Learned estimates of DFT results (not calculations)

compound  method  remark  n-type barrier height [eV]
TaRu(101)/In$_{2}$Si$_{2}$O$_{7}$(110) interface  ML-r2SCAN+rVV10 with HSE06 band edges  this method failed a lab check  0.4
Zr$_{2}$Ni(211)/NaMgAs(001) interface  ML-r2SCAN+rVV10 with HSE06 band edges  this method failed a lab check  0.1